Sr₂O₅Zn₅ (space group Pmmm)
functional: ML-r²SCAN
elastic tensor component C66: 48.9 GPa

Ba₂RhIr₃Ga₄ (space group P4̄m2)
functional: ML-r²SCAN
elastic tensor component C66: 35.5 GPa

La₆Ge₂PS₃ (space group Cm)
functional: ML-r²SCAN+rVV10
elastic tensor component C66: 33.7 GPa

Mn2Ni4AgAl (space group P4/mmm)
functional: ML-r²SCAN
elastic tensor component C66: 58.9 GPa

CaPd2SiP (space group I4mm)
functional: ML-r²SCAN
elastic tensor component C66: 31.3 GPa

ScPd4Ti3 (space group P4/mmm)
functional: ML-r²SCAN
elastic tensor component C66: 34.6 GPa

AgSbNi₂F₈ (space group I422)
functional: ML-r²SCAN and HSE06
elastic tensor component C66: 20.4 GPa

V₂PtB₂ (space group P4/mbm)
functional: ML-r²SCAN
elastic tensor component C66: 175.0 GPa

Ba₄Bi₂S (space group P4₁22)
functional: ML-r²SCAN+rVV10
elastic tensor component C66: 13.1 GPa

YMoSc (space group Cmcm)
functional: ML-r²SCAN
elastic tensor component C66: 33.5 GPa

SrZn₂Al (space group Amm2)
functional: ML-r²SCAN
elastic tensor component C66: 38.0 GPa

NiFe8Al4 (space group I4/mmm)
functional: ML-r²SCAN
elastic tensor component C66: 54.1 GPa

Sr₃Ga₄ (space group Immm)
functional: ML-r²SCAN
elastic tensor component C66: 25.4 GPa

Ir₂GeAs (space group Pmc2₁)
functional: ML-r²SCAN
elastic tensor component C66: 98.1 GPa

ScClAu₄Ge₂ (space group Amm2)
functional: ML-r²SCAN
elastic tensor component C66: 21.8 GPa

Cu₂BeGeTe₄ (space group I4̄)
functional: ML-r²SCAN+rVV10 and r²SCAN
elastic tensor component C66: 40.0 GPa

Ti₂Rh₂Sn (space group P4̄2m)
functional: ML-r²SCAN
elastic tensor component C66: 68.1 GPa

Ta₃MnBe₂Nb₃Pt₃ (space group P2/m)
functional: ML-r²SCAN
elastic tensor component C66: 101.1 GPa

GeAu₃Sn₄ (space group P4/mmm)
functional: ML-r²SCAN
elastic tensor component C66: 20.3 GPa

SrMgTc₃Sn₃Pt (space group I4/mmm)
functional: ML-r²SCAN
elastic tensor component C66: 58.2 GPa

CsAlH₄ (space group Pnma)
functional: ML-r²SCAN
elastic tensor component C66: 5.3 GPa

Sc₄TiNiAu₂C₂ (space group Cm)
functional: ML-r²SCAN
elastic tensor component C66: 53.1 GPa

CeCo2Ge2 (space group I4/mmm)
functional: ML-r²SCAN
elastic tensor component C66: 65.5 GPa

Ba₂LaAlSe₅ (space group P1̄)
functional: ML-r²SCAN+rVV10
elastic tensor component C66: 21.0 GPa